NbNi$_5$Zn (P222$_1$) / ML-DFT-r2SCAN / Drude plasma energy ħΩ_p 2.70 eV
CuZn(110)/single-layer MoS$_2$ contact / ML-r²SCAN+rVV10 / W$_{ad}$ (unrelaxed) 0.66 J/m^2
HoNiP (P63/mmc) / ML-r²SCAN+rVV10, quasi-harmonic to first order / direction-averaged linear expansion coefficient α$_L$(300 K) computed with the r2SCAN functional 9.5 ppm/°C
Sc$_2$Rh$_{12}$B$_7$ (P321) / ML-DFT-r2SCAN / Drude plasma energy ħΩ_p 2.51 eV
amorphous Te$_{0.73}$Si$_{0.12}$Ag$_{0.1}$S$_{0.05}$ / ML-r²SCAN+rVV10 (remark: a learned potential made the glass) / ρ 5.54 g/cm³
crystalline Y3ZrC4 on amorphous HfO2 / ML-DFT-r2SCAN (remark: a learned potential made the glass; this method failed a lab check) / metal gate effective work function 3.40 eV
Li$_2$Cu$_2$NpTe$_4$ (C2/m) / ML-r²SCAN+rVV10 / bulk elastic modulus 34.6 GPa
Ca$_3$CuAgO$_6$ (C2/c) / ML-PBEsol+U (remark: without LO-TO splitting) / highest optical phonon frequency at Γ 596 cm-1